Estimated by a model fitted to DFT

| Crystal | Method | Work of separation [J/m²] |
|---|---|---|
| P63/mmc Ti(0001) on Pmmn Cu3Al(100) | ML-r²SCAN+rVV10 | 3.94 |
| Cmcm ZrSi2(010) on Fm-3m TiN(100) | ML-r²SCAN+rVV10 | 1.95 |